Surrogate-model predictions

compound; functional; remark; result
Ba2ZrO4(110) with a Ti2AlN(0001) overlayer; ML-predicted r²SCAN+rVV10; this method failed a lab check: work of separation; ideal work of separation (W_sep) 1.9 J/m²
Fd-3m Ge(100) on P-3m1 CaZn2As2(10-11); ML-predicted r²SCAN+rVV10; -; ideal work of separation (W_sep) 0.9 J/m²
TiO(20-1) with a Zr3AlN(001) overlayer; ML-predicted r²SCAN+rVV10; -; ideal work of separation (W_sep) 2.1 J/m²
SrO(100) with a CoGe(100) overlayer; ML-predicted r²SCAN+rVV10; this method failed a lab check: work of separation; ideal work of separation (W_sep) 1.2 J/m²
NiB(110) with a Na(100) overlayer; ML-predicted r²SCAN+rVV10; -; ideal work of separation (W_sep) 1.8 J/m²
Sn(100) with a hexagonal NbN(10-10) overlayer; ML-predicted r²SCAN+rVV10; -; ideal work of separation (W_sep) 1.1 J/m²
BaF2(110) with a FeNi3(111) overlayer; ML-predicted r²SCAN+rVV10; this method failed a lab check: work of separation; ideal work of separation (W_sep) 0.6 J/m²
Cu2CdSnS4(001) with a FeNi3(100) overlayer; ML-predicted r²SCAN+rVV10; this method failed a lab check: work of separation; ideal work of separation (W_sep) 2.7 J/m²
Pm-3m YPd3(100) on P6/mmm AlB2(10-11); ML-predicted r²SCAN+rVV10; -; ideal work of separation (W_sep) 3.5 J/m²
hexagonal ZnS(10-10) with a VN(100) overlayer; ML-predicted r²SCAN+rVV10; this method failed a lab check: work of separation; ideal work of separation (W_sep) 0.6 J/m²
Fm-3m Th(100) on P21/m TaSe3(10-2); ML-predicted r²SCAN+rVV10; -; ideal work of separation (W_sep) 2.8 J/m²
Na(111) with a ThIr5(0001) overlayer; ML-predicted r²SCAN+rVV10; -; ideal work of separation (W_sep) 2.3 J/m²
Pmn21 WTe2(001) on R-3m PtCoO2(01-12); ML-predicted r²SCAN+rVV10; -; ideal work of separation (W_sep) 0.7 J/m²
BaF2(111) with a RbAgO(110) overlayer; ML-predicted r²SCAN+rVV10; -; ideal work of separation (W_sep) 0.4 J/m²
Hf(0001)/rock salt-structured ZrC(001); ML-predicted r²SCAN+rVV10; this method has passed no lab check, and failed one on pairs that react; separation work 3.2 J/m²
AlGaN2(100) [wurtzite (11-20)] with a NiAs(10-10) overlayer; ML-predicted r²SCAN+rVV10; this method failed a lab check: work of separation; ideal work of separation (W_sep) 1.1 J/m²
Sb2S3(100) with a ZrW2(100) overlayer; ML-predicted r²SCAN+rVV10; this method failed a lab check: work of separation; ideal work of separation (W_sep) 3.5 J/m²
Pd(111) with an Ir(110) overlayer; ML-predicted r²SCAN+rVV10; -; ideal work of separation (W_sep) 4.4 J/m²
P21/c As2Se3(010) on P-4m2 InGaAs2(100) [zincblende (110)]; ML-predicted r²SCAN+rVV10; -; ideal work of separation (W_sep) 0.4 J/m²
FePd(101) with a Co2Si(101) overlayer; ML-predicted r²SCAN+rVV10; -; ideal work of separation (W_sep) 4 J/m²
Pm-3n V3Sn(100) on Pm-3m ZrRu(100); ML-predicted r²SCAN+rVV10; -; ideal work of separation (W_sep) 4.6 J/m²
AlF3(01-12) with a ScB2(10-11) overlayer; ML-predicted r²SCAN+rVV10; this method failed a lab check: work of separation; ideal work of separation (W_sep) 0.7 J/m²
CuPd(110)/BaO-terminated cubic perovskite-structured BaZrO3(001); ML-predicted r²SCAN+rVV10; this method failed a lab check: a work of adhesion's change between two substrates; separation work 1 J/m²
PbS(110) with an AgCoO2(10-10) overlayer; ML-predicted r²SCAN+rVV10; -; ideal work of separation (W_sep) 0.8 J/m²
Pm-3n Nb3Ge(111) on Pm-3n Nb3Te(111); ML-predicted r²SCAN+rVV10; -; ideal work of separation (W_sep) 4.6 J/m²
V(110) on BaO(110) (rock salt structure); ML-predicted r²SCAN+rVV10; this method failed a lab check: a work of adhesion's change between two substrates; separation work 1.8 J/m²
Pd(111) with a Fe3Al(111) overlayer; ML-predicted r²SCAN+rVV10; -; ideal work of separation (W_sep) 4.1 J/m²
V(110)/Sr-terminated orthorhombic perovskite-structured SrHfO3(010); ML-predicted r²SCAN+rVV10; this method failed a lab check: a work of adhesion's change between two substrates; separation work 1.5 J/m²
Sn(100) on MoSi2(001) (molybdenum disilicide structure); ML-predicted r²SCAN+rVV10; this method has passed no lab check, and failed one on pairs that react; separation work 1.6 J/m²
LiH(100) with a KAuO2(010) overlayer; ML-predicted r²SCAN+rVV10; -; ideal work of separation (W_sep) 0.2 J/m²
Pnma Co2Si(001) on I4/mcm Hf2Ge(112); ML-predicted r²SCAN+rVV10; -; ideal work of separation (W_sep) 3.9 J/m²
P-6m2 MoC(11-20) on Cmmm Ta5B6(010); ML-predicted r²SCAN+rVV10; -; ideal work of separation (W_sep) 4.8 J/m²